Estimates from a network trained on simulations for materials that may not exist

A neutral nitrogen monovacancy in Sr$_{5}$Te$_{2}$N$_{10}$ in #9 (N-rich) was studied in ML-r2SCAN+U, where its ΔE$_{f}$ equals 0.2 eV. Within ML-r2SCAN+U, NiAlF$_{5}$ in #2 is found to have an estimated E$_{gap}$ of 5.0 eV. Within ML-r2SCAN+rVV10, a TiN(001) coating on BaWO$_{4}$(001) (remark: this method failed a lab check) is found to have an interfacial work of separation of 0.7 J m⁻². Within ML-r²SCAN, Zr$_{3}$V$_{7}$Sn$_{3}$Te$_{6}$S$_{8}$ in #5 is found to have an ω$_{p}$ of 0.8 eV.